Within ML-r2SCAN+rVV10, amorphous Nb0.96Al0.04O2.46 (remark: a learned potential made the glass) is found to have a Young's modulus of 64 GPa.
Within ML-HSE06, Mg(Al) in GaAlAs2 (I-42d) (remark: further charges may be stable) is found to have a transition level above valence band (0/-1) of 0.02 eV.
amorphous Si80Ta20 oxynitride with 20% N was studied in an ML model of a learned potential, where its density equals 3.48 g/cm³.
the PtCoO2–Si(111) interface was studied in ML-r2SCAN with HSE06 band edges (remark: this method failed a lab check), where its electron barrier equals 0.24 eV.
HfNiN2 (R-3m) was studied in ML-r²SCAN (remark: without LO-TO splitting), where its highest zone-center phonon frequency equals 659 cm⁻¹.
A (102) slab of UZn2AuSe4 (I-42m) was studied in an ML model of the study of adsorption in HSE06+D4 (starting from r2SCAN's structures), where its adsorption energy of H by HSE06+D4 equals 0.18 eV.
1L-PdS2 in contact with As(0001) was studied in ML-r2SCAN+rVV10, where its unrelaxed work of separation equals 0.28 J/m².
Within ML-r2SCAN with HSE06's shift, amorphous Pt60Al40 oxynitride with 78% N (remark: a learned potential made the glass; this method failed a lab check) is found to have an estimated Tauc gap of 2.77 eV.
Within ML-r2SCAN+U on a learned potential's paths, Mn diffusing interstitially in Mn3Ta2LiO10 (C2/c) (ion charge: 2, path: the easiest) is found to have a migration barrier of 1.30 eV.
Within an ML model of the study of adsorption in HSE06 (starting from r2SCAN+rVV10's structures), the (001) surface of Ce7HfI7N8Cl (P4/nmm) is found to have an adsorption energy of H by HSE06 of 0.44 eV.
NbIrTe4 in bilayer form was studied in ML-r2SCAN+rVV10 (remark: this method failed a lab check), where its work of separation equals 0.364 J/m².
Cs3Ag3Ta2S8 (C2) was studied in ML-r2SCAN+rVV10, where its shear modulus equals 7.8 GPa.
Within ML-r²SCAN, amorphous Ti54Ge22Al16Co8 oxide (remark: a learned potential made the glass) is found to have a static dielectric constant of 17.0.
Within ML-r²SCAN, LaCo13Ir26F2 (Fm-3c) is found to have a bulk modulus of 274 GPa.
Within ML-r2SCAN+rVV10, a (001) slab of C9H10MoNO3 (P21) (from the bulk band edges) is found to have an ionization potential of 4.70 eV.
Within ML-r2SCAN+rVV10, a (10-14) slab of CuNi2C2 (P-3m1) is found to have a work function of 4.99 eV.